Compound & Symmetry & System & Theory & Remark & Result \\
\hline
AsBBaF10 & Pnma & - & ML-hybrid DFT (HSE06) & - & ion-clamped dielectric constant 1.89 \\
NPdTi2 & Cmcm & - & ML-DFT (r2SCAN) & - & G 83 GPa \\
Al0.1875Ga0.8125As0.625P0.375/GaP interface, (001) orientation, at the in-plane lattice constant of GaAs & - & - & ML-HSE06+SOC & this method failed a lab check & CBO (GaP relative to Al0.1875Ga0.8125As0.625P0.375) -0.26 eV \\
Ru (ruthenium metal) & P63/mmc & isolated Si solute atom & ML-DFT (r2SCAN) & - & enthalpy of dissolution of the solute from its elemental form -0.48 eV \\
bromine in molybdenum at 900 K & - & - & ML-DFT (r2SCAN) & - & GB segregation free energy -1.69 eV \\
Ga15NbSi16O48 & Cm & (021) surface & ML-DFT (r2SCAN) & - & surface energy γ 0.99 J/m^2 \\
Al6Ni5O12(010) surface & P-1 & - & ML-DFT-PBEsol & - & ionization potential 3.91 eV \\
AlCu2InTe4 & I-42m & Mn-on-Cu substitution & ML-hybrid DFT (HSE06) & further charges may be stable & transition level ε(0/+) measured from the VBM 1.15 eV \\